Estimates from a network trained on simulations (not first-principles results)

ML-r2SCAN, against HSE06's band edges run on MgBeAl2Si2N6 in No. 8, interstitial hydrogen atom finished: distance of the deepest charge transition level from the closer band edge = 2.29 eV